Surrogate-model predictions

ML-estimated HSE06 run on wurtzite GaN in P63mc, Ag_Ga-N_i complex finished: complex binding energy for total charge +2 = 2.07 eV